Formula	Space group	Case	Method	Remark	Result
Zr8Sc7FeRh8C8	Cm	-	ML-r2SCAN	-	cohesive energy with SOC 6.38 eV per atom
Li5IO4	Pbca	-	ML-r2SCAN shifted to the HSE06 gap	-	refractive index for 589 nm light polarised parallel to the c-axis 1.84
W4FeSi	P4/mcc	-	ML-r2SCAN	-	volume 14.3 Å³/atom
FeMoSe4	Cmm2	Mn substitutional on Fe, Δμ at the growth limit of lowest defect ΔHf	ML-r2SCAN+rVV10 with HSE06 band edges	further charges may be stable	formation energy at the VBM for charge state -1 1.20 eV
Cu2AgAu2	P4/mbm	-	ML-r2SCAN	-	imaginary part of the interband dielectric function at 1 eV 29.1
La2NiCu2	C2/m	-	ML-r2SCAN	-	reflectivity for light of wavelength 450 nm 52.4 %
CrCu2NiRh4	P3	-	ML-r2SCAN	-	current spin polarisation P 4 %
Cs2SnTe2O	C2/m	-	ML-DD-r2SCANH with spin-orbit coupling	-	smallest vertical gap relative to the band gap Eg, both from DD-r2SCANH 0.019 eV